Compound, Method, Remark, Estimated Tauc gap [eV]
a-Ge30Sb17Te14S39, ML-r²SCAN with HSE06's shift, a learned potential made the glass; this method failed a lab check, 0.9